Crystal  Theory  Remark  Ideal work of separation [J m-2]
indium bismuthide (001) on top of copper (111), lattice match 4  ML-r2SCAN+rVV10  this method failed a lab check  1.40
Ga4GeO8 (201) on top of Pd3B (001), lattice match 2  ML-r2SCAN+rVV10  this method failed a lab check  1.32